TiVFeMn (P4mm, no. 99)
functional: ML-r2SCAN meta-GGA
plasma energy: 3.91 eV

Nb15Al3Sn2 (P42/m, no. 84)
functional: ML-r2SCAN meta-GGA
plasma energy: 2.78 eV

LaHg (Pm-3m, no. 221)
functional: ML-r2SCAN meta-GGA
plasma energy: 4.68 eV

ZnCu2Pd4Au (P-6, no. 174)
functional: ML-r2SCAN meta-GGA
plasma energy: 5.30 eV